Machine-learning estimates, not calculations

Fm-3m Pt(111)/R-3 NiTiO₃(0001) stack by ML-r2SCAN+rVV10 (remark: this method failed a lab check: work of separation) -> work of separation 1.66 J/m²
P2₁/m HfTe₃(001)/I4/mmm Pt₂Si(112) stack by ML-r2SCAN+rVV10 -> work of separation 0.93 J/m²
P4/nmm PrOI(001) on Pbam PbZrO3(001) by ML-r2SCAN+rVV10 -> work of separation 0.37 J/m²
P-3m1 CaI₂(0001)/F-43m GaP(110) stack by ML-r2SCAN+rVV10 -> work of separation 0.19 J/m²
Sc(0001) on TiN(001) (rock salt structure) by ML-r2SCAN+rVV10 (remark: this method has passed no lab check, and failed one on pairs that react) -> work of separation 2.58 J/m²
P4₂/mnm MgF₂(110)/P6₃/m Si₃N₄(11-20) stack by ML-r2SCAN+rVV10 -> work of separation 1.64 J/m²
P-6m2 WC(10-11)/Pm-3m LuPd(110) stack by ML-r2SCAN+rVV10 -> work of separation 3.18 J/m²
TiSi₂(010) (C49 type) with a Cu(001) overlayer by ML-r2SCAN+rVV10 (remark: this method has passed no lab check, and failed one on pairs that react) -> work of separation 3.14 J/m²
P2₁/m MoTe₂(001)/Fm-3m Cs₂GeF₆(111) stack by ML-r2SCAN+rVV10 (remark: this method failed a lab check: work of separation) -> work of separation 0.18 J/m²
Fm-3m Ag(110)/Pnma Nb₂C(100) stack by ML-r2SCAN+rVV10 -> work of separation 2.68 J/m²
Im-3m Ta(111)/Pnnm PtO₂(010) stack by ML-r2SCAN+rVV10 (remark: this method failed a lab check: work of separation) -> work of separation 6.5 J/m²
Fm-3m SrS(100) on P-62m CaAgAs(10-10) by ML-r2SCAN+rVV10 -> work of separation 0.8 J/m²
Fd-3m HfMo₂(100)/Pm-3n V₃Sn(100) stack by ML-r2SCAN+rVV10 -> work of separation 4.7 J/m²
P-3m1 CaZn₂P₂(10-11)/P4/nmm BiOBr(001) stack by ML-r2SCAN+rVV10 -> work of separation 0.39 J/m²
Fm-3m Al(110)/P3₁21 IrGe₄(0001) stack by ML-r2SCAN+rVV10 -> work of separation 2.14 J/m²
Cmcm ZrSi(010)/I4/mmm Ca₄Sb₂O(001) stack by ML-r2SCAN+rVV10 (remark: this method failed a lab check: work of separation) -> work of separation 0.8 J/m²
F-43m GaAs(111)B on Cmcm AgCuS(001) by ML-r2SCAN+rVV10 -> work of separation 1.93 J/m²
Pm-3m YbIn(110) on Fm-3m TaN(100) by ML-r2SCAN+rVV10 -> work of separation 1.9 J/m²
P4/mmm CuAu(101) on I4/mmm BaO2(001) by ML-r2SCAN+rVV10 (remark: this method failed a lab check: work of separation) -> work of separation 0.76 J/m²
P2₁3 PdGa(100)/P6₃/mmc Hf(10-11) stack by ML-r2SCAN+rVV10 -> work of separation 3.34 J/m²
P6₃/mcm Sc₅Ge₃(10-10)/Im-3m W(111) stack by ML-r2SCAN+rVV10 -> work of separation 3.98 J/m²
R-3c Ga2O3(10-11) on P63mc ZnO(10-10) by ML-r2SCAN+rVV10 -> work of separation 1.78 J/m²
α-MoB-type WB(112) with a Mg(0001) overlayer by ML-r2SCAN+rVV10 (remark: this method has passed no lab check, and failed one on pairs that react) -> work of separation 2.37 J/m²
Pm-3m Ti3AlN(110) on P4/mmm FePt(100) by ML-r2SCAN+rVV10 -> work of separation 5.26 J/m²
Amm2 BaTiO₃(100)/P-3m1 Li₂CeP₂(10-11) stack by ML-r2SCAN+rVV10 -> work of separation 1.24 J/m²
P2₁2₁2 Pd₇Se₄(010)/Fm-3m Pd(100) stack by ML-r2SCAN+rVV10 -> work of separation 2.6 J/m²
Fm-3m Ag(100)/P4/mmm NbIr(101) stack by ML-r2SCAN+rVV10 -> work of separation 2.73 J/m²
Pm-3m HoHg(110)/Cmc2₁ Bi₂GeO₅(100) stack by ML-r2SCAN+rVV10 (remark: this method failed a lab check: work of separation) -> work of separation 2.66 J/m²
P-6m2 WC(10-11)/P-4m2 Ga₂AsP(100) [zincblende (110)] stack by ML-r2SCAN+rVV10 (remark: this method failed a lab check: work of separation) -> work of separation 2.37 J/m²
Fd-3m LiGa(111) on Pnma Co2Si(101) by ML-r2SCAN+rVV10 -> work of separation 2.31 J/m²
P63/mmc Sm(0001) on P3121 IrGe4(0001) by ML-r2SCAN+rVV10 -> work of separation 3.34 J/m²
P6₃/mmc Ti₂AlC(0001)/Fd-3m LaRh₂(110) stack by ML-r2SCAN+rVV10 -> work of separation 4.18 J/m²